* amorphous Si57Co22La21 oxide: ML-r²SCAN+rVV10 (remark: a learned potential made the glass) density (d) 3.8 g/cc
* Ba₁₈Nb₅₆Ni₂₆ glass: ML-DFT-r2SCAN (remark: a learned potential made the glass) density (d) 6.9 g/cc
* amorphous Ti₀.₈₅Ta₀.₁₅O₂.₀₇₅: ML-r²SCAN+rVV10 (remark: a learned potential made the glass) density (d) 4.7 g/cc
* amorphous Sn78Co22 oxide: ML-r²SCAN+rVV10 (remark: a learned potential made the glass) density (d) 6.4 g/cc
* amorphous As₃₂Se₁₃Si₁₂Te₄₃: ML-r²SCAN+rVV10 (remark: a learned potential made the glass) density (d) 4.8 g/cc
* amorphous In₈Sb₄₆Te₄₆: ML-r²SCAN+rVV10 (remark: a learned potential made the glass) density (d) 6.0 g/cc
* amorphous Ge61Co20Mo19 oxide: ML-r²SCAN+rVV10 (remark: a learned potential made the glass) density (d) 4.1 g/cc
* amorphous Si₀.₆₃Al₀.₃₇OxNy (N/(N+O) = 0.07): ML-r²SCAN+rVV10 (remark: a learned potential made the glass) density (d) 2.5 g/cc
* amorphous Si₀.₅₈Y₀.₂₆Ge₀.₁₆O₁.₈₇: ML-r²SCAN+rVV10 (remark: a learned potential made the glass) density (d) 3.4 g/cc
* amorphous La43B40Zn12Ir5 oxide: ML-r²SCAN+rVV10 (remark: a learned potential made the glass) density (d) 5.3 g/cc
* amorphous Hf₀.₅₂Sr₀.₃₉Y₀.₀₉OxNy (N/(N+O) = 0.28): ML-r²SCAN+rVV10 (remark: a learned potential made the glass) density (d) 7.0 g/cc
* amorphous As₁₇Sb₃₁Se₅₂: ML-r²SCAN+rVV10 (remark: a learned potential made the glass) density (d) 5.1 g/cc
* amorphous As₈Ge₄₃S₂₆Se₂₃: ML-r²SCAN+rVV10 (remark: a learned potential made the glass) density (d) 4.1 g/cc
* B₁₅P₇Ta₇₈ glass: ML-DFT-r2SCAN (remark: a learned potential made the glass) density (d) 15.0 g/cc
* amorphous S₅₄Sb₆Se₄₀: ML-r²SCAN+rVV10 (remark: a learned potential made the glass) density (d) 3.2 g/cc
* amorphous Ge26As38Se36: ML-r²SCAN+rVV10 (remark: a learned potential made the glass) density (d) 4.6 g/cc
* amorphous Ga₈Ge₂₃Sb₁₃Te₅₆: ML-r²SCAN+rVV10 (remark: a learned potential made the glass) density (d) 5.6 g/cc
* amorphous As₆Se₇₉Si₁₅: ML-r²SCAN+rVV10 (remark: a learned potential made the glass) density (d) 3.8 g/cc
* amorphous Nb₀.₃₈Y₀.₃₆Al₀.₂₆OxNy (N/(N+O) = 0.39): ML-r²SCAN+rVV10 (remark: a learned potential made the glass) density (d) 4.9 g/cc
* amorphous Ta₀.₇₉Zr₀.₁₂Si₀.₀₅Ti₀.₀₄O₂.₃₉₅: ML-r²SCAN+rVV10 (remark: a learned potential made the glass) density (d) 6.9 g/cc
* amorphous Zr40Hf32Nb23Al5 oxide: ML-r²SCAN+rVV10 (remark: a learned potential made the glass) density (d) 6.4 g/cc
* amorphous Si₀.₇₉Zr₀.₂₁OxNy (N/(N+O) = 0.44): ML-r²SCAN+rVV10 (remark: a learned potential made the glass) density (d) 3.3 g/cc
* amorphous Si95Ta5 oxynitride with 22% N: ML-r²SCAN+rVV10 (remark: a learned potential made the glass) density (d) 2.8 g/cc
* amorphous Si₀.₀₇B₀.₀₉C₀.₈₄: ML-DFT-r2SCAN (remark: a learned potential made the glass) density (d) 4.4 g/cc
* amorphous Ge₆Te₉₄: ML-r²SCAN+rVV10 (remark: a learned potential made the glass) density (d) 5.7 g/cc
* amorphous As₄₇S₁₉Sb₁₃Se₂₁: ML-r²SCAN+rVV10 (remark: a learned potential made the glass) density (d) 4.4 g/cc
* amorphous Se₄₃Te₅₇: ML-r²SCAN+rVV10 (remark: a learned potential made the glass) density (d) 5.3 g/cc
* amorphous As₂₀Ge₂₆Te₅₄: ML-r²SCAN+rVV10 (remark: a learned potential made the glass) density (d) 5.3 g/cc
* amorphous Ba₀.₆Ti₀.₂₉Si₀.₁₁O₁.₄: ML-r²SCAN+rVV10 (remark: a learned potential made the glass) density (d) 4.8 g/cc
* amorphous Hf₀.₅₈Ti₀.₃Zr₀.₁₂O₂: ML-r²SCAN+rVV10 (remark: a learned potential made the glass) density (d) 7.5 g/cc
* amorphous Si89Al11 oxynitride with 44% N: ML-r²SCAN+rVV10 (remark: a learned potential made the glass) density (d) 2.7 g/cc
* amorphous Pb₀.₆₅Zn₀.₂₃Ba₀.₁₂O: ML-r²SCAN+rVV10 (remark: a learned potential made the glass) density (d) 7.4 g/cc